{"formula": "Na3AgO2", "sg": "Ibam", "case": "interstitial O", "xc": "ML-DFT-HSE06", "remark": "further charges may be stable", "(+1/0) charge transition level above the VBM [eV]": 0.01}
{"formula": "CoCuGe", "sg": "P4/nmm", "case": "(102) surface", "xc": "ML-DFT-r2SCAN", "electron work function [eV]": 4.69}
{"formula": "Ga₃S₄Se₄Y₂Zn", "sg": "Aem2", "case": "antisite zinc on the yttrium sublattice", "xc": "ML-r²SCAN with HSE06 band edges", "remark": "further charges may be stable", "(+1/0) charge transition level above the VBM [eV]": 0.43}
{"formula": "1L-PtSe₂ on a NbSe₂ electrode", "xc": "ML-r²SCAN+rVV10 with HSE06 band edges", "remark": "this method failed a lab check", "electron injection barrier [eV]": 1.34}
{"formula": "Se₁₆SnZn₁₄", "sg": "C2", "xc": "ML-r²SCAN+rVV10", "bulk modulus B [GPa]": 60}
{"formula": "KNbO₃/BaSnO₃ heterostructure, strained to LaScO₃ (001)", "xc": "an ML model of a dielectric-dependent hybrid+SOC", "remark": "this method failed a lab check", "VBO (KNbO₃ relative to BaSnO₃) [eV]": 0.65}
{"formula": "LaGaO₃/PbTiO₃ heterostructure, strained to CaHf₀.₅Sn₀.₅O₃ (001)", "xc": "an ML model of a dielectric-dependent hybrid+SOC", "remark": "this method failed a lab check", "VBO (LaGaO₃ relative to PbTiO₃) [eV]": -1.24}
{"formula": "CCa₂(1 1 1) slab", "sg": "Fm-3m", "xc": "ML-DFT-r2SCAN", "surface energy [J/m^2]": 0.53}
{"formula": "B₂MgS₄", "sg": "I-4", "xc": "ML-r²SCAN, quasi-harmonic to first order", "r2SCAN-calculated average linear thermal expansivity at T = 300 K [ppm/K]": 6.7}
{"formula": "C₂₉P₇Ti₃V₂₁", "sg": "P6₃/mmc", "xc": "ML-DFT-PBEsol", "elastic shear modulus [GPa]": 183}
{"formula": "Al₂FeMo", "sg": "P4/mmm", "xc": "ML-DFT-PBEsol", "elastic shear modulus [GPa]": 97}
{"formula": "CaIn₃Pd₄Sc₂", "sg": "P-4m2", "xc": "ML-DFT-r2SCAN", "unscreened plasma frequency [eV]": 3.73}